Estimates, from a fitted model

Each compound, then its ML-estimated highest zone-centre phonon frequency [cm⁻¹]
As2MoO12Sr3Zn is 980
KAs2 is 290
LiAg(CN)2 is 2200
Ge0.6Sn0.4O2 is 860
Li2Sr(MoO4)2 is 930
Zn0.5Al2Co0.5O4 is 800
Yb4Al8SO21 is 1000